Learned estimates of DFT results for real and hypothetical materials (not calculations):

[ML-r2SCAN with HSE06 band edges] tetragonal AuP2 in #96, interstitial hydrogen, under the most favorable growth conditions for the defect (remark: further charges may be stable): formation energy with Fermi level at valence band top (charge 0) = 1.9 eV
[ML-r2SCAN+rVV10 and r2SCAN] tetragonal BiAl2SbO6 in #81: total infrared intensity = 8134 km/mol
[ML-r²SCAN] monoclinic MgGaAl3 in #11: sunlight absorbed by an opaque piece = 15 %
[ML-r²SCAN] trigonal YFeTeO6 in #163: electron polaron mass = 10 m_e